Q: What does ML-r2SCAN+rVV10 give for LiAg2VS4 (I-42m)?
A: The conduction-band density-of-states effective mass is 2.62 m_e.

Q: What does ML-r2SCAN+rVV10 give for YAgSe2 (P-43n) (T = 300 K)?
A: The isochoric heat capacity Cv is 1.64 MJ/(m³ K).

Task: estimate the ML-r2SCAN result for YBiO3 (R-3).
Answer: electron-polaron mass m_pol 1.18 m_e

Q: What does ML-r2SCAN give for BaNa3SbO5 (P2/m)?
A: The atomization energy per atom is 4.21 eV/atom.

Task: estimate the ML-r2SCAN and HSE06 result for CsVP2S7 (C2).
Answer: largest thin-film piezoelectric coefficient e_31,f 0.339 C/m²

Task: estimate the ML-r2SCAN+U result for Ba3Cr(AlSe3)3 (R-3).
Answer: universal anisotropy 0.47

Task: estimate the ML-r2SCAN result for LaZnBiAl2 (I-4m2).
Answer: lowest plasmon frequency 12.9 eV

Task: estimate the ML-r2SCAN result for MnNbAl9Zn2Co7 (P2/m).
Answer: magnetisation μ_0M 0.004 T

Q: What does ML-r2SCAN give for Mn6Co2Ni6Pt (Fm-3m)?
A: The θ_D is 440 K.

Q: What does ML-r2SCAN+rVV10 shifted to the HSE06 gap give for LiYMgSe3 (Cmcm)?
A: The refractive index n (λ → ∞) is 2.44.

Task: estimate the ML-r2SCAN result for Mn2V6In6FeRu3 (P6_3mc).
Answer: R at the reflectance dip 52.4 %

Task: estimate the ML-r2SCAN+rVV10 result for MnTiSe3 (R-3).
Answer: atomic volume 21.0 Å3/atom

Task: estimate the ML-r2SCAN result for MgRa2F6 (P2_1/c).
Answer: below-gap reflectance 0.0416

Task: estimate the ML-r2SCAN result for ZnMo4Sc3 (I4/mcm).
Answer: atomic volume 17.6 Å3/atom

Task: estimate the ML-r2SCAN result for CaSr2Y (I4/mmm).
Answer: ρλ 46.2 ×10⁻¹⁶ Ω m²

Q: What does ML-r2SCAN give for NdHo3Mo4C6 (Cm)?
A: The absorptive part of the interband relative permittivity at 3 eV is 12.5.